Q: What does ML-DFT-r2SCAN give for CdBeSe2 (Pmn21)?
A: The hole mass is 0.62 m_e.

Q: What does ML-DFT-r2SCAN give for a (110) slab of tetragonal ScMg2Sn (P4/mmm)?
A: The E_vac − EF is 3.45 eV.

Task: estimate the ML-r2SCAN+rVV10 result for amorphous (GeO2)0.974(B2O3)0.026 (remark: a learned potential made the glass).
Answer: ρ 3.53 g/cm³

Task: estimate the ML-DFT-r2SCAN result for triclinic Zr4O5N2 (P1).
Answer: estimated VBM–CBM gap 3.07 eV

Task: estimate the ML-DFT-r2SCAN result for cubic Cu6GeSi (Fm-3m).
Answer: ωp 7.68 eV

Task: estimate the ML-DFT-HSE06 result for Al on C's site in ScAl3C3 (P63/mmc) (remark: further charges may be stable).
Answer: E(0/-) - E_VBM 0.63 eV

Task: estimate the ML-DFT-r2SCAN result for an amorphous SiO2/HfO2 gate stack with 75% Ge–25% Ga oxide dipole layer (remark: a learned potential made the glass; this method failed a lab check; the HfO2 is largely crystalline).
Answer: Vth change -0.006 V

Q: What does ML-DFT-r2SCAN give for a (111) slab of tetragonal LuHf2ReRu4 (I4/mmm)?
A: The γ_surf is 2.46 J m⁻².

Q: What does ML-DFT-r2SCAN give for a neutral N vacancy in V4LaN2 (Cmcm) (N-rich)?
A: The defect formation enthalpy ΔHf is 3.78 eV.

Q: What does ML-DFT-r2SCAN give for the a-SiO2/a-HfO2 interface with KO_x interlayer (K dose 3.6×10¹⁴ cm⁻²) (remark: a learned potential made the glass; this method failed a lab check; the HfO2 is largely crystalline)?
A: The Vth change is -2.102 V.

Task: estimate the ML-r2SCAN+U result for cubic Cr(BF4)F2 (F-43m).
Answer: hole mass 16.2 m_e

Q: What does ML-DFT-r2SCAN give for orthorhombic MgTa2O4 (Pbcm)?
A: The me* is 1.06 m_e.